2L-CuS2I; ML-r2SCAN+rVV10 (remark: this method failed a lab check); work of adhesion (Wad): 0.274 J m⁻²
2L-Au2Se3O10; ML-r2SCAN+rVV10 (remark: this method failed a lab check); work of adhesion (Wad): 0.396 J m⁻²
bilayer TaRhTe4; ML-r2SCAN+rVV10 (remark: this method failed a lab check); work of adhesion (Wad): 0.356 J m⁻²
2L-Ta2PtSe6; ML-r2SCAN+rVV10 (remark: this method failed a lab check); work of adhesion (Wad): 0.343 J m⁻²